Machine-learning estimates, not calculations

Within ML-DFT-HSE06, a Zr substitutional on Ge next to Fe in an interstitial position (Zr_{Ge}–Fe_{i}) in argutite (germania) is found to have an association energy for Fermi energy at the conduction band edge (positive if bound) of 0.31 eV.